the Ti(P) alloy at 550 K was studied in ML-DFT (r2SCAN), where its free energy of segregation to grain boundaries equals -0.68 eV.

Within ML-DFT (r2SCAN), I-doped Ir at 600 K is found to have a free energy of segregation to grain boundaries of -1.80 eV.

Within ML-DFT (r2SCAN), the Ti(S) alloy at 650 K is found to have a free energy of segregation to grain boundaries of -0.49 eV.

the Ta(Pd) alloy at 500 K was studied in ML-DFT (r2SCAN), where its free energy of segregation to grain boundaries equals -0.55 eV.

the Au(Cr) alloy at 650 K was studied in ML-DFT (r2SCAN), where its free energy of segregation to grain boundaries equals -0.10 eV.

Within ML-DFT (r2SCAN), the Au(Tc) alloy at 550 K is found to have a free energy of segregation to grain boundaries of -0.11 eV.

Within ML-DFT (r2SCAN), the Cu(Ga) alloy at 700 K is found to have a free energy of segregation to grain boundaries of -0.22 eV.

the Rh(O) alloy at 800 K was studied in ML-DFT (r2SCAN), where its free energy of segregation to grain boundaries equals -1.13 eV.

the Ti(Sr) alloy at 500 K was studied in ML-DFT (r2SCAN), where its free energy of segregation to grain boundaries equals -0.50 eV.

the Co(Hg) alloy at 600 K was studied in ML-DFT (r2SCAN), where its free energy of segregation to grain boundaries equals -0.71 eV.

the Ti(Tc) alloy at 600 K was studied in ML-DFT (r2SCAN), where its free energy of segregation to grain boundaries equals -0.44 eV.

As in W at 900 K was studied in ML-DFT (r2SCAN), where its free energy of segregation to grain boundaries equals -1.81 eV.